Estimates for ideal, clean interfaces

Compound	Functional	Remark	Work of separation [J/m²]
cubic Pb (100)/orthorhombic SrSn (001) interface	estimated r2SCAN+rVV10	-	1.02
P4/nmm ZrSiS(001) on Pm-3m TbHg(110)	estimated r2SCAN+rVV10	-	1.52
cubic PtIn2 (111)/hexagonal NiSb (0001) interface	estimated r2SCAN+rVV10	-	2.32
La (111) on top of MgF2 (100)	estimated r2SCAN+rVV10	this method failed a lab check: a work of adhesion's change between two substrates	0.57